Machine-learning estimates, not calculations

At the ML-estimated r2SCAN+rVV10 level, P6/mmm VB2 (10-11) deposited on Pnnm InS (100) (remark: this method failed a lab check: work of separation) shows a separation work of 0.98 J/m2.
According to ML-estimated r2SCAN+rVV10, P4/mmm FePt (100) deposited on P31c Si3N4 (10-10) (remark: this method failed a lab check: work of separation) has a separation work of 2.66 J/m2.
At the ML-estimated r2SCAN+rVV10 level, Cmcm ScGe2(021) on Fm-3m Au(110) shows a separation work of 2.35 J/m2.
According to ML-estimated r2SCAN+rVV10, Pnma CaSnO3 (001) deposited on F-43m InSb (110) has a separation work of 0.76 J/m2.
At the ML-estimated r2SCAN+rVV10 level, P-3c1 Mg4Ta2O9 (0001) deposited on P6_3/mmc WSe2 (0001) shows a separation work of 0.46 J/m2.
According to ML-estimated r2SCAN+rVV10, P4/mbm Mo3B2(201) on P3121 Te(10-10) (remark: this method failed a lab check: work of separation) has a separation work of 2.31 J/m2.
According to ML-estimated r2SCAN+rVV10, Ni (001) on TaB (101) (remark: this method has passed no lab check, and failed one on pairs that react) has an ideal work of separation (W_sep) of 4.69 J/m2.
According to ML-estimated r2SCAN+rVV10, Pm-3m MgAg (110) deposited on Fd-3m LaNi2 (111) has a separation work of 2.1 J/m2.